Learned estimates of DFT results for known or invented materials:

We ran ML-HSE06 on an Ag_{Zn} center in CZSiS (I-42m) (remark: further charges may be stable) and found that its (0/-) thermodynamic transition level above the valence band edge is 0.2 eV. We ran ML-PBEsol on Li2 Mg1 O8 Si3 (P4₃32) and found that its modulus of rigidity is 91 GPa. We ran ML-r²SCAN+rVV10 on C₁₇H₁₈O₄Fe (P2₁) and found that its conduction-band effective mass is 10 m₀. When Rh(111) on Li2O(111) (antifluorite structure) is calculated with ML-r²SCAN+rVV10 with HSE06 band edges, the n-type SBH is 5.1 eV. When Ag1 Ge1 Hg1 S3 (Cc) is calculated with ML-r2SCAN, the static dielectric constant ε0 is 15. When Br2 La4 S5 (P-6m2) is calculated with ML-r²SCAN+rVV10, the hole effective mass mh* is 1.1 m₀. When Pnma IrGe(101) on Fm-3m RbCl(100) is calculated with ML-r²SCAN+rVV10 (remark: this method failed a lab check), the interfacial work of separation is 0.4 J/m2. We ran ML-r²SCAN+rVV10 on Cu1 Mn1 Sr1 Te3 (P2₁/m) and found that its bulk modulus B0 is 40 GPa. We ran ML-HSE06 on a learned potential's paths on vacancy-mediated F self-diffusion in F6 Ni1 Pd1 (R-3) (ion charge: -1, path: the easiest) and found that its activation energy for migration is 1.0 eV. We ran ML-r²SCAN with HSE06 band edges on TiRe on N-terminated diamond(001) (remark: this method failed a lab check) and found that its n-type SBH is 3.5 eV. We ran ML-HSE06+SOC on the GaP/Al₀.₆₂₅Ga₀.₃₇₅As₀.₄₃₇₅P₀.₅₆₂₅ heterojunction, (001) orientation, at the in-plane lattice constant of In₀.₇₇Ga₀.₂₃P (remark: this method failed a lab check) and found that its conduction band lineup (second layer measured from the first layer) is 0.1 eV. We ran ML-r²SCAN+rVV10 with HSE06 band edges on the Fe(110)/GaS monolayer junction (remark: this method failed a lab check) and found that its n-type SBH is 0.7 eV. We ran ML-r²SCAN+rVV10 with HSE06 band edges on Ibam SiS2(100) on P63/mmc WSe2(0001) and found that its valence band lineup (film measured from the substrate) is -1.8 eV. We ran ML-r²SCAN+rVV10 on Al1 Bi1 S4 Sn1 (P2₁) (at 300 kelvin) and found that its κL (isotopically pure) is 1.0 W/m·K. When Rb3Al3W13Se32 (P-6) is calculated with ML-r2SCAN, the ε_elec from r2SCAN is 8. We ran ML-r2SCAN on MgMn6Cd4O16 (P21/c) and found that its direction-averaged coefficient of linear thermal expansion (CLTE) at room temperature is 8 ×10⁻⁶ K⁻¹. When Ge1 O6 Sr2 U1 (P-1) is calculated with ML-r²SCAN+U, the conduction-band effective mass is 8 m₀. We ran ML-HSE06 on Ba1 O9 Sr2 Te2 (P-43m) and found that its formation energy from the elements is -1.9 eV atom⁻¹. When a film of CuSe₂(010) on ScAl₃(111) is calculated with ML-r²SCAN+rVV10 (remark: this method failed a lab check), the interfacial work of separation is 2.0 J/m2. When Ir at infinite dilution in tellurium (R-3m) is calculated with ML-r²SCAN+rVV10, the solution energy E_sol (elemental solute reference) is -0.3 eV. When the TaC(100)/TiS₃ monolayer junction is calculated with ML-r²SCAN+rVV10 with HSE06 band edges (remark: this method failed a lab check), the n-type SBH is 0.1 eV. We ran ML-r2SCAN on Ga1 Nb1 Se2 (I4₁md) and found that its predicted band gap is 0.0 eV. We ran ML-r²SCAN+U on Fe1 Ge2 Li1 Te6 (P2₁/c) (at 300 kelvin) and found that its κL (isotopically pure) is 1.0 W/m·K. When the (0001) surface of ScGa3 (R-3m) is calculated with ML-r2SCAN, the E_vac − EF is 4.2 eV.